# Estimates from a network trained on simulations for known or invented materials (not simulated directly)

crystal & space group & system & theory & remark & result \\
\hline
Ra3Sr14SnTe2Se17 & P-1 & (010) surface, from the bulk band edges & ML-r²SCAN+rVV10 & - & ionization energy 4.46 eV \\
ZnGdAlGeN$_4$ & Pc & (010) facet & ML-r²SCAN & - & ionization energy 4.30 eV \\
Ba$_3$Ga$_2$Te$_6$ & C2/c & - & ML-r²SCAN+rVV10 & - & hole mass 0.73 m_e \\
Pb(111) on top of B-terminated TiB$_2$(0001) & - & - & ML-r²SCAN+rVV10 & this method failed a lab check & work of separation 2.09 J/m² \\
LiAlBPN$_4$ & I-4 & (312) facet & ML-RPBE & - & adsorption energy of OH by RPBE -0.57 eV \\
Sm2NiS & Cmcm & - & ML-r²SCAN & 4f levels left out & estimated band gap 0.00 eV \\
YSc$_3$Ga$_3$Ge$_5$Au & P-62m & - & ML-r²SCAN & - & estimated band gap 0.00 eV \\
Al$_{0.5}$Ga$_{0.5}$As$_{0.875}$Sb$_{0.125}$/GaSb$_{0.3125}$P$_{0.6875}$, pseudomorphic on InP(110) & - & - & ML-HSE06 + SOC & this method failed a lab check & electron barrier from the first layer into the second -0.15 eV \\
Cs$_2$PuO$_3$ & Cmc2$_1$ & - & ML-HSE06 & - & estimated band gap 3.15 eV \\
Mg$_2$CdBe$_2$Te$_5$ & C2 & - & ML-r²SCAN+rVV10 & - & mean electron effective mass 0.45 m_e \\
NaMgBi & Pbca & - & ML-HSE06 & - & electronic permittivity 10.9 \\
Fe(100) contact to monolayer MoSSe (Se side down) & - & - & ML-r²SCAN+rVV10 & - & unrelaxed work of separation 1.15 J/m² \\